Estimates from a network trained on simulations for materials that may not exist

compound  symmetry  method  electron effective mass [m_0]
Cr2O(SO4)  C2/c  ML-r2SCAN+U  3.6
PdSeO$_3$  P2$_1$/c, No. 14  ML-DFT (r2SCAN)  2.25
Te$_6$H$_{10}$O$_5$  C2, No. 5  ML-r2SCAN+rVV10  0.77
Na$_3$LiSiSnO$_6$  C2/m, No. 12  ML-DFT (r2SCAN)  0.46
CaPdO4  P21/c  ML-r2SCAN+U  4.4
Na$_2$Tl$_3$Br$_5$  C2/m, No. 12  ML-r2SCAN+rVV10  0.52
Rb3BAsP  Cc  ML-r2SCAN+rVV10  0.64
C$_8$H$_{10}$N$_4$O$_2$  P-1, No. 2  ML-r2SCAN+rVV10  4.4
Pr$_3$Si$_6$N$_{11}$  P4bm, No. 100  ML-DFT (r2SCAN)  1.74
PbVTeS$_6$  P1, No. 1  ML-DFT (r2SCAN)  3.1
LiVTe$_2$O$_6$  C2/c, No. 15  ML-r2SCAN+U  6.3
La6Y2Al3InSb4O28  P-1  ML-DFT (r2SCAN)  0.55
CsPa(PO$_4$)$_2$  P-3, No. 147  ML-DFT (r2SCAN)  21.7
Ba$_2$Sr$_3$La$_2$TeS$_8$  Cm, No. 8  ML-r2SCAN+rVV10  0.76
KLiPo  P312, No. 149  ML-r2SCAN+rVV10  0.197
Ba8Zr3Sb4O24  I4/mmm  ML-DFT (r2SCAN)  0.57
Na$_3$Ni$_2$RuO$_6$  C2/m, No. 12  ML-r2SCAN+U  4.4
KMgPO$_4$·6H$_2$O  P2$_1$, No. 4  ML-r2SCAN+rVV10  0.51
Bi(SH)S  Pnma, No. 62  ML-r2SCAN+rVV10  0.41
Si$_5$H$_3$MnN$_8$AgO$_2$  C2/c, No. 15  ML-r2SCAN+rVV10  0.92
ZnAsF$_5$  Pbcm, No. 57  ML-DFT (r2SCAN)  0.94
RbH$_2$PO$_4$·H$_2$O  P2$_1$/c, No. 14  ML-DFT (r2SCAN)  0.50
C8H10ClN3O  P-1  ML-r2SCAN+rVV10  5.9
MgAuInS$_2$  P3m1, No. 156  ML-r2SCAN+rVV10  0.275
Be$_2$(BO$_3$)(NO$_3$)  I-42m, No. 121  ML-r2SCAN+rVV10  3.7
Bi$_4$As$_2$Se$_9$  C2/c, No. 15  ML-r2SCAN+rVV10  0.31
NaNbV$_2$O$_8$  Pnma, No. 62  ML-DFT (r2SCAN)  2.50
AlSr2SbS5  Cmc2_1  ML-DFT (r2SCAN)  0.67
NbPO5  R-3c  ML-DFT (r2SCAN)  1.16
Sr$_2$La$_2$Cu$_4$SiTe$_9$  P2$_1$/c, No. 14  ML-DFT (r2SCAN)  0.64
CsRb(SH)$_2$  C222$_1$, No. 20  ML-r2SCAN+rVV10  0.43
C10H14Cd2Cl4CuN4O8  P-1  ML-r2SCAN+rVV10  32